Machine-learning estimates, not calculations

compound; method; remark; ideal work of separation [J/m²]
Tl (0001) deposited on polar orthorhombic hafnia-structured ZrO₂ (110); estimated r2SCAN+rVV10; this method failed a lab check: a work of adhesion's change between two substrates; 0.64